Learned estimates of DFT results for real and hypothetical materials.

junction between LaIn₀.₂₅Sc₀.₇₅O₃ and Na₀.₅K₀.₅TaO₃, coherently strained to (001)-oriented PbSnO₃ / an ML model of a dielectric-dependent hybrid + spin-orbit coupling (remark: this method failed a lab check) / electron barrier from the first layer into the second -2.64 eV
junction between β-In₀.₂₅Al₀.₇₅GaO₃ and β-AlGa₀.₅Lu₀.₅O₃, coherently strained to (2̄01)-oriented β-Al₀.₅In₀.₂₅Ga₁.₂₅O₃ / an ML model of a dielectric-dependent hybrid + spin-orbit coupling (remark: this method failed a lab check) / electron barrier from the first layer into the second 0.71 eV
junction between β-Ga₁.₅In₀.₅O₃ and β-Ga₁.₂₅Al₀.₇₅O₃, coherently strained to (010)-oriented β-Ga₂O₃ / an ML model of a dielectric-dependent hybrid + spin-orbit coupling (remark: this method failed a lab check) / electron barrier from the first layer into the second 1.27 eV
junction between PbHfO₃ and KTaO₃, coherently strained to (001)-oriented AgNbO₃ / an ML model of a dielectric-dependent hybrid + spin-orbit coupling (remark: this method failed a lab check) / electron barrier from the first layer into the second -0.34 eV
junction between PbTiO₃ and Ca₀.₅Ba₀.₅TiO₃, coherently strained to (001)-oriented AgNbO₃ / an ML model of a dielectric-dependent hybrid + spin-orbit coupling (remark: this method failed a lab check) / electron barrier from the first layer into the second 0.00 eV
junction between KNbO₃ and BaGe₀.₇₅Hf₀.₂₅O₃, coherently strained to (001)-oriented NdScO₃ / an ML model of a dielectric-dependent hybrid + spin-orbit coupling (remark: this method failed a lab check) / electron barrier from the first layer into the second 0.58 eV
junction between AgNbO₃ and Ba₀.₅Pb₀.₅Hf₀.₂₅Ti₀.₇₅O₃, coherently strained to (001)-oriented CaTiO₃ / an ML model of a dielectric-dependent hybrid + spin-orbit coupling (remark: this method failed a lab check) / electron barrier from the first layer into the second 0.45 eV
β-AlIn0.25Ga0.75O3/β-Ga2O3 on β-AlIn0.5Ga0.5O3(−201) / an ML model of a dielectric-dependent hybrid + spin-orbit coupling (remark: this method failed a lab check) / electron barrier from the first layer into the second -0.65 eV